Hf4RuSi5 in Pmmn
functional: ML-r2SCAN
formation energy from the elements: -0.7 eV/atom

CNSZn in R3m
functional: ML-DD-RSH-CAM with spin-orbit coupling
estimated band gap: 5.2 eV

InGaSb (In content 93.75%)/In0.3125Al0.6875As0.25Sb0.75 heterostructure, pseudomorphic on In0.8125Ga0.1875Sb(001)
functional: ML-HSE06 with spin–orbit coupling
remark: this method failed a lab check
valence band step from In0.3125Al0.6875As0.25Sb0.75 to In0.9375Ga0.0625Sb: 0.2 eV

Rh2CuSn2 in Pmma, (001) surface
functional: ML-r2SCAN
workfunction: 4.5 eV